Properties predicted by machine learning.

* Bi2ZrO4Te in No. 13: ML-r²SCAN optical dielectric constant calculated with r2SCAN 9.9
* Cu2ScGaSe4 in No. 82: ML-r2SCANh high-frequency dielectric constant ε_∞ 7.36
* GaPO4 in No. 65: ML-r²SCAN optical dielectric constant calculated with r2SCAN 3.66
* Zn4SeTe3 in P21: ML-HSE high-frequency dielectric constant ε_∞ 7.08
* GaSnIrS2 in No. 166: ML-r²SCAN high-frequency dielectric constant ε_∞ 13.2
* Rb4TeH4Se in P-1: ML-HSE high-frequency dielectric constant ε_∞ 2.94
* Sc3AsSe6 in No. 1: ML-r2SCAN and r2SCAN+rVV10 high-frequency dielectric constant ε_∞ 10.4
* Ga2SnS5 in Pnma: ML-HSE high-frequency dielectric constant ε_∞ 5.65